Machine-learning estimates, not calculations

compound  space group  case  method  result
sinoite (disilicon dinitride oxide)  -  As–Ga defect pair (As_O–Ga_Si)  ML-estimated HSE06 hybrid DFT  binding energy of the complex for As_O[1-] + Ga_Si[1-] -> (As_O-Ga_Si)[2-] (positive = bound) -0.94 eV
alpha-Al2O3  R-3c  N on O's site next to Si on O's site  surrogate HSE06 hybrid DFT  binding energy of the complex for neutral defects (positive = bound) 2.21 eV
monoclinic hafnium dioxide  P21/c, no. 14  Cu–Fe defect pair (Cu_Hf–Fe_Hf)  ML-HSE06 hybrid DFT  binding energy of the complex for Cu_Hf[3-] + Fe_Hf[1-] -> (Cu_Hf-Fe_Hf)[4-] (positive = bound) -0.37 eV
wurtzite GaN  P63mc  interstitial Ga next to interstitial Li  surrogate HSE06 hybrid DFT  binding energy of the complex for Ga_i[1+] + Li_i[1+] + 2 e⁻ -> (Ga_i-Li_i)[0] (positive = bound) 0.39 eV
4H-SiC  P63mc  Nb on C's site next to interstitial Li  ML-estimated HSE06 hybrid DFT  binding energy of the complex for Nb_C[1+] + Li_i[1+] -> (Nb_C-Li_i)[2+] (positive = bound) 0.18 eV
cubic yttrium(III) oxide  Ia-3, no. 206  Ca–Ni defect pair (Ca_Y–Ni_i)  ML-HSE06 hybrid DFT  binding energy of the complex for Ca_Y[1-] + Ni_i[0] -> (Ca_Y-Ni_i)[1-] (positive = bound) 0.23 eV
zinc blende gallium monoarsenide  -  In–Ti defect pair (In_Ga–Ti_Ga)  ML-HSE06 hybrid DFT  binding energy of the complex for Fermi level at the conduction band minimum (positive = bound) 0.02 eV
CuAu-I ordered InGaAs2  -  La–Y defect pair (La_Ga–Y_Ga), atomically ordered alloy  ML-HSE06 hybrid DFT  binding energy of the complex for La_Ga[0] + Y_Ga[0] -> (La_Ga-Y_Ga)[0] (positive = bound) -0.1 eV
cubic carbon  Fd-3m, no. 227  Be–Be defect pair (Be_C–Be_C)  ML-estimated HSE06 hybrid DFT  binding energy of the complex for Be_C[2-] + Be_C[1-] -> (Be_C-Be_C)[3-] (positive = bound) -1.48 eV
diamond cubic elemental silicon  -  Ag–Pd defect pair (Ag_Si–Pd_Si)  ML-estimated HSE06 hybrid DFT  binding energy of the complex for Ag_Si[0] + Pd_Si[0] -> (Ag_Si-Pd_Si)[0] (positive = bound) 1.58 eV
wurtzite ZnO  P63mc  vacancy of Zn next to interstitial Cu  ML-estimated HSE06 hybrid DFT  binding energy of the complex for Fermi level at the valence band maximum (positive = bound) 2.14 eV
rutile germanium oxide  -  Li–N defect pair (Li_Ge–N_O)  surrogate HSE06 hybrid DFT  binding energy of the complex for Fermi level in the middle of the gap (positive = bound) 0.61 eV
zinc blende SiGe  F-43m, no. 216  Sb–Ni defect pair (Sb_Si–Ni_i), atomically ordered alloy  ML-HSE06 hybrid DFT  binding energy of the complex for Fermi level in the middle of the gap (positive = bound) 0 eV
alpha-tin(II) oxide  P4/nmm, no. 129  Cl–Cu defect pair (Cl_O–Cu_i)  ML-estimated HSE06 hybrid DFT  binding energy of the complex for Fermi level at the valence band maximum (positive = bound) -0.16 eV
bixbyite In2O3  Ia-3  Ag on In's site next to Mg on In's site  surrogate HSE06 hybrid DFT  binding energy of the complex for Ag_In[2-] + Mg_In[1-] -> (Ag_In-Mg_In)[3-] (positive = bound) -0.72 eV
diamond-cubic germanium  -  Al–K defect pair (Al_Ge–K_i)  surrogate HSE06 hybrid DFT  binding energy of the complex for Al_Ge[1-] + K_i[1+] -> (Al_Ge-K_i)[0] (positive = bound) 0.41 eV